A fitted model's guesses for possibly hypothetical materials (not first-principles results):

* trirutile Li₂TiF₆: ML-r²SCAN electronic permittivity 2.39